Estimates for ideal, clean interfaces

With ML-r2SCAN+rVV10, we obtain for hexagonal Si₃N₄ (101̄0)/SrS (100) a work of interfacial separation of 1.3 J m-2.
With ML-r2SCAN+rVV10, we obtain for hexagonal NbN (101̄0)/XeF₃ (101̄) (remark: this method failed a lab check: work of separation) a work of interfacial separation of 1.6 J m-2.
Calculations on P42/mnm IrO2(100) on P42/mnm RuO2(100) with ML-r2SCAN+rVV10 yield a work of interfacial separation of 4.9 J m-2.
Calculations on NbAs (001)/Ca₂GeO₄ (100) with ML-r2SCAN+rVV10 (remark: this method failed a lab check: work of separation) yield a work of interfacial separation of 1.5 J m-2.
Calculations on F-43m GaP(111)B on R-3m CdCl2(0001) with ML-r2SCAN+rVV10 yield a work of interfacial separation of 0.3 J m-2.
With ML-r2SCAN+rVV10, we obtain for Nb₃B₂ (100)/TbPO₄ (110) (remark: this method failed a lab check: work of separation) a work of interfacial separation of 1.6 J m-2.
Calculations on P4/mbm Ta3B2(100) on Fm-3m NbC(100) with ML-r2SCAN+rVV10 yield a work of interfacial separation of 4.5 J m-2.
With ML-r2SCAN+rVV10, we obtain for Be (0001)/TaB₂ (101̄2) a work of interfacial separation of 3.1 J m-2.